Estimates, from a fitted model

Columns: ML-estimated formation enthalpy [eV per atom]; ML-estimated thermal conductivity [W/(m K)]
Si0.76Ge0.19Se: -0.42 2.09
K3B3PbCl16: -1.4 0.58
Na3GaH6: -0.18 2.27
CdRh: -0.17 92
ordered Cs1.5Rb0.5MoO4: -2.2 1.14
TbS3: -1.6 3.15
P6O11: -2.2 5.00
K2EuH3SO7: -2.0 2.14
Na2ZrSeO6: -2.2 2.87
Li7Al3O8: -2.7 5.3
YCd2Pd3Pt21: -0.21 30.7
LiBr2: -1.2 0.90
Rb2Hf3Se7: -1.6 1.11
Ge4Ag10O13: -0.9 1.28
Ho2Ga3Ni2: -0.66 17.2
Na3O: -1.0 71
Sr3Be2H6Cl6O23: -1.1 1.21
HfAl0.4Zn2.6 (space group Pm-3m): -0.33 29.5
CMo (space group P-6m2): -0.21 143
ScFeS3: -1.4 2.61
KYbTe2: -1.5 1.39
thallium(III) sulfide: -0.24 0.74
TbBrO (space group R-3m): -3.3 3.62
Ti3Ge2: -0.73 9.9
DyCd3: -0.33 35.3
ZrSc3Si8: -0.60 27.1
Pt5O: -0.08 19.1
lithium gallium hydride: -0.14 3.40
Cs(CuTe)2: -0.53 6.1
AuClOF8 (space group Pna21): -1.0 1.00
Rb10Mn2Re3Br26: -1.4 0.52
K2HfO3 (space group C2/c): -2.8 2.32